compound & space group & theory & remark & result \\
\hline
amorphous Si80Fe20 oxide & - & ML-r2SCAN with HSE06's shift & a learned potential made the glass; this method failed a lab check & estimated Tauc gap 5.07 eV \\
BaI4Mn & C2/m, no. 12 & ML-HSE06+D3 & - & estimated VBM–CBM gap 3.65 eV \\